a-SiO$_2$/(Na,Ge)O$_x$/a-HfO$_2$ (Na:Ge = 75:25 in the interlayer) by ML-r²SCAN (remark: a learned potential made the glass; this method failed a lab check; the HfO2 is largely crystalline) -> shift in threshold voltage -1.22 V
a-SiO$_2$/(Ga,Sr)O$_x$/a-HfO$_2$ (Ga:Sr = 75:25 in the interlayer) by ML-r²SCAN (remark: a learned potential made the glass; this method failed a lab check; the HfO2 is largely crystalline) -> shift in threshold voltage -0.32 V
a-SiO$_2$/(Ti,Tb)O$_x$/a-HfO$_2$ (Ti:Tb = 75:25 in the interlayer) by ML-r²SCAN (remark: a learned potential made the glass; this method failed a lab check; the HfO2 is largely crystalline) -> shift in threshold voltage -0.13 V
a-SiO$_2$/(Ag,Ta)O$_x$/a-HfO$_2$ (Ag:Ta = 75:25 in the interlayer) by ML-r²SCAN (remark: a learned potential made the glass; this method failed a lab check; the HfO2 is largely crystalline) -> shift in threshold voltage -0.86 V
a-SiO$_2$/(W,Dy)O$_x$/a-HfO$_2$ (W:Dy = 75:25 in the interlayer) by ML-r²SCAN (remark: a learned potential made the glass; this method failed a lab check; the HfO2 is largely crystalline) -> shift in threshold voltage -0.20 V
a-SiO$_2$/(Ta,Ra)O$_x$/a-HfO$_2$ (Ta:Ra = 75:25 in the interlayer) by ML-r²SCAN (remark: a learned potential made the glass; this method failed a lab check; the HfO2 is largely crystalline) -> shift in threshold voltage -0.56 V
amorphous SiO2/HfO2 with an oxide layer of 75% Ti and 25% B by ML-r²SCAN (remark: a learned potential made the glass; this method failed a lab check; the HfO2 is largely crystalline) -> shift in threshold voltage -0.10 V
a-SiO$_2$/(Tc,Nb)O$_x$/a-HfO$_2$ (Tc:Nb = 75:25 in the interlayer) by ML-r²SCAN (remark: a learned potential made the glass; this method failed a lab check; the HfO2 is largely crystalline) -> shift in threshold voltage -0.19 V
a-SiO$_2$/(Sc,Tl)O$_x$/a-HfO$_2$ (Sc:Tl = 75:25 in the interlayer) by ML-r²SCAN (remark: a learned potential made the glass; this method failed a lab check; the HfO2 is largely crystalline) -> shift in threshold voltage -0.40 V
a-SiO$_2$/(Be,Sm)O$_x$/a-HfO$_2$ (Be:Sm = 75:25 in the interlayer) by ML-r²SCAN (remark: a learned potential made the glass; this method failed a lab check; the HfO2 is largely crystalline) -> shift in threshold voltage -0.11 V
a-SiO$_2$/(Ho,Y)O$_x$/a-HfO$_2$ (Ho:Y = 75:25 in the interlayer) by ML-r²SCAN (remark: a learned potential made the glass; this method failed a lab check; the HfO2 is largely crystalline) -> shift in threshold voltage -0.35 V
a-SiO$_2$/(Ga,Ac)O$_x$/a-HfO$_2$ (Ga:Ac = 75:25 in the interlayer) by ML-r²SCAN (remark: a learned potential made the glass; this method failed a lab check; the HfO2 is largely crystalline) -> shift in threshold voltage -0.16 V
amorphous SiO2/HfO2 with an oxide layer of 75% Ga and 25% Po by ML-r²SCAN (remark: a learned potential made the glass; this method failed a lab check; the HfO2 is largely crystalline) -> shift in threshold voltage -0.29 V
a-SiO$_2$/(Na,V)O$_x$/a-HfO$_2$ (Na:V = 75:25 in the interlayer) by ML-r²SCAN (remark: a learned potential made the glass; this method failed a lab check; the HfO2 is largely crystalline) -> shift in threshold voltage -1.34 V
a-SiO$_2$/(Cs,Sc)O$_x$/a-HfO$_2$ (Cs:Sc = 75:25 in the interlayer) by ML-r²SCAN (remark: a learned potential made the glass; this method failed a lab check; the HfO2 is largely crystalline) -> shift in threshold voltage -1.75 V
a-SiO$_2$/(Sn,Ra)O$_x$/a-HfO$_2$ (Sn:Ra = 75:25 in the interlayer) by ML-r²SCAN (remark: a learned potential made the glass; this method failed a lab check; the HfO2 is largely crystalline) -> shift in threshold voltage -0.42 V
a-SiO$_2$/(Nb,W)O$_x$/a-HfO$_2$ (Nb:W = 50:50 in the interlayer) by ML-r²SCAN (remark: a learned potential made the glass; this method failed a lab check; the HfO2 is largely crystalline) -> shift in threshold voltage -0.22 V
amorphous SiO2/HfO2 with an oxide layer of 75% Yb and 25% Po by ML-r²SCAN (remark: a learned potential made the glass; this method failed a lab check; the HfO2 is largely crystalline) -> shift in threshold voltage -0.60 V
a-SiO$_2$/(V,Zr)O$_x$/a-HfO$_2$ (V:Zr = 50:50 in the interlayer) by ML-r²SCAN (remark: a learned potential made the glass; this method failed a lab check; the HfO2 is largely crystalline) -> shift in threshold voltage -0.16 V
amorphous SiO2/HfO2 with an oxide layer of 75% Na and 25% Ti by ML-r²SCAN (remark: a learned potential made the glass; this method failed a lab check; the HfO2 is largely crystalline) -> shift in threshold voltage -1.33 V
a-SiO$_2$/(Ho,Y)O$_x$/a-HfO$_2$ (Ho:Y = 50:50 in the interlayer) by ML-r²SCAN (remark: a learned potential made the glass; this method failed a lab check; the HfO2 is largely crystalline) -> shift in threshold voltage -0.37 V
a-SiO$_2$/(Po,Pm)O$_x$/a-HfO$_2$ (Po:Pm = 50:50 in the interlayer) by ML-r²SCAN (remark: a learned potential made the glass; this method failed a lab check; the HfO2 is largely crystalline) -> shift in threshold voltage -0.77 V
a-SiO$_2$/(Ge,Ba)O$_x$/a-HfO$_2$ (Ge:Ba = 75:25 in the interlayer) by ML-r²SCAN (remark: a learned potential made the glass; this method failed a lab check; the HfO2 is largely crystalline) -> shift in threshold voltage -0.52 V
a-SiO$_2$/(Ho,Ag)O$_x$/a-HfO$_2$ (Ho:Ag = 75:25 in the interlayer) by ML-r²SCAN (remark: a learned potential made the glass; this method failed a lab check; the HfO2 is largely crystalline) -> shift in threshold voltage -0.66 V